Neural-network predictions for real and hypothetical materials (not simulated directly).

Within ML-DFT-r2SCAN, the (0 1 0) surface of monoclinic MgFeF5 (space group P2/c) (from the bulk band edges) is found to have an IP of 9.41 eV.
Within ML-DFT-r2SCAN, the (1 1 2) surface of tetragonal Mn8Co13As8 (space group I-4m2) is found to have an electron work function of 4.29 eV.
Within ML-DFT-r2SCAN, a neutral Sn vacancy in CaSn2S3 (space group P1) (Sn-rich) is found to have a formation energy E_f of 1.03 eV.
Within ML-r2SCAN+rVV10, amorphous Ge49Sn15Te36 (remark: a learned potential made the glass) is found to have an E of 39.4 GPa.
Ca on Bi's site in Sr2Bi2O7 (space group Imma) was studied in ML-r2SCAN with HSE06 band edges (remark: further charges may be stable), where its (+/0) CTL above the VBM equals 0.87 eV.
Cs2Al2Sb2O7 (space group P-3m1) was studied in ML-DFT-r2SCAN, where its E_f equals -2.35 eV per atom.
the zinc oxide (0001)–Ru2Si interface was studied in ML-r2SCAN with HSE06 band edges (remark: this method failed a lab check), where its n-type Schottky barrier equals -0.52 eV.
the indium phosphide (001)–chromium diboride interface was studied in ML-DFT-r2SCAN, where its specific interface energy γi equals 1.54 J/m^2.
Within ML-DFT-r2SCAN, tetragonal TaFeMn4Zn2 (space group P4/mmm) is found to have a B0 of 111 GPa.
Within ML-DFT-r2SCAN, a neutral vacancy on the Mo sublattice in monoclinic lanthanum(III) molybdate (La2Mo3O12) (space group C2/c) (Mo-rich conditions) is found to have a formation energy E_f of 11.30 eV.
Within ML-DFT-r2SCAN, the (1 0 1) surface of orthorhombic Sc2MgTe4 (space group Pnma) (from the bulk band edges) is found to have an IP of 5.39 eV.
the cadmium sulfide (10-10)–lanthanum dicarbide interface was studied in ML-r2SCAN with HSE06 band edges (remark: this method failed a lab check), where its n-type Schottky barrier equals -0.14 eV.
Within ML-r2SCAN+rVV10, the copper (100)/1L-WSe2 junction is found to have a rigid work of separation of 0.86 J/m^2.
KGa2AsS2 (space group P-4m2) was studied in ML-r2SCAN and r2SCAN+rVV10, where its high-frequency dielectric constant equals 6.06.
cubic CdMnFe4O8 (space group F-43m) was studied in ML-DFT-r2SCAN, where its shear modulus equals 59 GPa.
the AlGaN2 (0001)–Ti3Pt5 interface was studied in ML-DFT-r2SCAN, where its specific interface energy γi equals 1.45 J/m^2.